Predictions of a model fitted to DFT

ML-r2SCAN+rVV10 with HSE06 band edges run on film of trigonal La2O2S (0001) on TiO2 (110) [P42/mnm], fit 3 finished: valence offset (film less substrate) = 1.24 eV
ML-r2SCAN+rVV10 with HSE06 band edges run on film of cubic CdSe (110) on cubic CdTe (100) finished: valence offset (film less substrate) = -0.52 eV
ML-r2SCAN+rVV10 with HSE06 band edges run on film of cubic AlP (110) on rhombohedral Al2O3 (0001), fit 3 finished: valence offset (film less substrate) = 2.69 eV
ML-r2SCAN+rVV10 with HSE06 band edges run on I4/mmm Ba2ZrS4(001) on P63mc BeO(10-10) finished: valence offset (film less substrate) = 2.49 eV